Output of a DFT surrogate for possibly hypothetical materials (not calculations):

We ran ML-r²SCAN+rVV10 on orthorhombic GaBaF5 [P212121] and found that its formation energy is -3.56 eV per atom.
When BL Ta3IrS8 is calculated with ML-r²SCAN+rVV10 (remark: this method failed a lab check), the separation energy per unit area is 0.343 J m⁻².
We ran ML-DFT-HSE06 on Cl on the O site (ClO) in orthorhombic Sn3Al6TeO13F8 [Pnma] (remark: further charges may be stable) and found that its (+/0) defect level above the top of the valence band is 3.27 eV.
When hexagonal NbN(10-11) on rhombohedral SrZrN2(10-14) is calculated with ML-r²SCAN+rVV10 with HSE06 band edges (remark: this method failed a lab check), the barrier height Φ_Bn is -0.40 eV.
When hexagonal Ga2Ni4CaSr [P-6m2] is calculated with ML-DFT-r2SCAN, the shear modulus G is 33.1 GPa.
We ran ML-r²SCAN+rVV10 with HSE06 band edges on P42/mnm MgSb2O6(001) on F-43m GaP(110), fit 3 and found that its barrier height for holes going from the film to the substrate is -2.13 eV.
We ran ML-r²SCAN+rVV10 with HSE06 band edges on the cubic SrO(100)/orthorhombic Bi2TeO6(010) heterojunction and found that its barrier height for holes going from the film to the substrate is 0.11 eV.
When Ba0.5Sr0.5HfO3/PbTiO3 on GdScO3(001) is calculated with an ML model of a dielectric-dependent hybrid + spin-orbit coupling (remark: this method failed a lab check), the barrier height for electrons going from the first layer to the second layer is -2.09 eV.
We ran ML-DFT-r2SCAN on crystalline NbVN2 on a HfO2 substrate (remark: a learned potential made the glass) and found that its unrelaxed work of separation is 2.01 J m⁻².
We ran ML-DFT-r2SCAN on triclinic LaCo15O16 [P1] and found that its bulk elastic modulus is 156 GPa.
When the (102) monoclinic Hg2Cu2O5 surface [P2/c] is calculated with ML-DFT-r2SCAN, the ionization potential is 6.32 eV.
We ran ML-DFT-r2SCAN on monoclinic rubidium niobate (RbNbO3) [P2/c] and found that its formation energy is -2.71 eV per atom.